Compound & Space group & Theory & Hole eff. mass [m0] \\
\hline
Rb$_{2}$U$_{3}$RuO$_{12}$ & R$\bar{3}$m & ML-r²SCAN & 3.9 \\
Sr$_{2}$MgCrN$_{4}$ & F$\bar{4}$3m & ML-r²SCAN & 1.38 \\
Ca$_{6}$Sc$_{4}$Sn$_{3}$Pb$_{3}$S$_{24}$ & P$\bar{1}$ & ML-r²SCAN & 1.75 \\
Nb$_{2}$VO$_{5}$ & P1 & ML-r2SCAN+U & 3.4 \\
LiAl2O3F & R-3m & ML-r²SCAN & 2.64 \\
Ti15SiO32 & P1 & ML-r2SCAN+U & 6.0 \\
Rb2NaScBr6 & P21/c & ML-r2SCAN+rVV10 & 6.2 \\
Li$_{4}$Ni$_{3}$Co(PO$_{4}$)$_{4}$ & Pm & ML-r2SCAN+U & 11.4 \\